Calculated results with some random noise added

At the approximate DFT-HSE06 level, a missing N atom next to a Ge-on-Al substitution in w-aluminum nitride (remark: Ge_Al–v_N(+4) may not be converged; at or just beyond a band edge in HSE06) shows a (+3/+4) defect level above the top of the valence band of 0.1 eV. At the approximate DFT-HSE06 level, a missing O atom next to a F-on-O substitution in corundum (alumina) shows an E_b (F_O⁺¹ + V_O⁻¹ -> (F_O-V_O)⁰, energy released on pairing) of 0.99 eV. At the approximate DFT-HSE06 level, H in an interstitial position next to B at a substitutional site in carbon (C) (space group Fd3̄m, #227) shows an E_b (B_C⁻¹ + Hᵢ⁺¹ -> (B_C-Hᵢ)⁰, energy released on pairing) of 2.85 eV. At the approximate DFT-HSE06 level, F in an interstitial position next to a C-on-O substitution in alpha-quartz silica (space group P3₂21, #154) (remark: C_O–F_i can rearrange into a lower defect; F_i can rearrange into a lower defect) shows an E_b (C_O⁰ + Fᵢ⁻¹ -> (C_O-Fᵢ)⁻¹, energy released on pairing) of 0.81 eV. At the approximate DFT-HSE06 level, Al on Ge's site next to Y on Ge's site in alpha-quartz GeO2 (space group P3121) (remark: Al_Ge–Y_Ge can rearrange into a lower defect; Y_Ge can rearrange into a lower defect) shows an E_b (Al_Ge⁰ + Y_Ge⁰ -> (Al_Ge-Y_Ge)⁰, energy released on pairing) of 1.7 eV. At the approximate DFT-HSE06 level, a missing Ga atom next to a Zn-on-Ga substitution in zinc-blende gallium antimonide shows an E_b (Zn_Ga⁻¹ + V_Ga⁻² -> (Zn_Ga-V_Ga)⁻³, energy released on pairing) of -0.72 eV. According to approximate DFT-r2SCAN, Al hopping between interstitial positions in rhombohedral lithium tantalate (space group R3c, #161) (q = +3) has a migration energy in the (0 0 1) plane of 2.71 eV. At the approximate DFT-HSE06 level, a Si-on-C antisite defect next to a Ga-on-Si substitution in 4H-silicon carbide (space group P6₃mc, #186) (remark: Ga_Si–Si_C can rearrange into a lower defect) shows an E_b (neutral defects, energy released on pairing) of 0.65 eV.